Machine-learning estimates, not calculations

| formula | space group | system | method | remark | result |
|---|---|---|---|---|---|
| monoclinic HfO2 | P21/c | Nb occupying one Hf site and a single Nb atom replacing Hf on neighbouring sites | ML-predicted HSE06 | - | binding energy of the -2 complex -0.09 eV |
| crystalline InGaZnO4, with Ga and Zn ordered in rows | - | 1NN complex of the In monovacancy with a single Si atom replacing Ga | ML-HSE06 | shallow levels aren't counted | ε(+1/-1) above the valence band maximum 1.08 eV |
| rutile TiO2 | - | Cu_Ti substitution next to F substituting for O | surrogate HSE06 | shallow levels aren't counted | 0/-1 transition level relative to the CBM (downward) 2.18 eV |
| HfSiO4 | I41/amd | nearest-neighbor pair of phosphorus substituting for silicon and copper substituting for hafnium | ML-predicted HSE06 | - | pair binding energy at total charge -4 -0.03 eV |
| θ-Al2O3 | C2/m | nearest-neighbour configuration of the La-on-Al substitution and a vacancy left by a missing O atom | ML-HSE06 | - | binding energy (positive if they attract) (La_Al(0) + v_O(+2) → La_Al–v_O(+2)) 1.79 eV |
| 3C-SiC | F-43m | Ni interstitial and C at a site normally held by Si side by side | estimated HSE06 | shallow levels aren't counted | thermodynamic +1/0 level above the valence band 1.13 eV |
| A-type La2O3 | - | Br on O's site next to Ge on La's site | ML-predicted HSE06 | - | binding energy for E_F pinned at the conduction band's bottom 1.12 eV |
| zinc-blende AlAs | - | interstitial Au atoms in charge state +1 | ML-estimated HSE06 | - | migration barrier 0.46 eV |
| In2O3 | Ia-3 | N migration by the vacancy mechanism, bixbyite, on O's site, paired with a vacancy of O, charge +3 | surrogate r2SCAN | - | migration barrier 1.45 eV |
| rutile GeO2 | - | P at a site normally held by O and one Be atom in place of a host Ge atom on neighbouring sites | estimated HSE06 | - | complex binding energy for total charge +5 5.28 eV |
| HfZrO4 | Pc | Si_Zr substitutional defect next to Cu at an interstitial site, an ordered alloy | estimated HSE06 | - | binding energy for E_F pinned at the conduction band's bottom 0.34 eV |
| Si2N2O | Cmc21 | K_Si substitutional defect adjacent to the N vacancy | surrogate HSE06 | shallow levels aren't counted | thermodynamic charge transition level (+2/0) from the valence band 1.1 eV |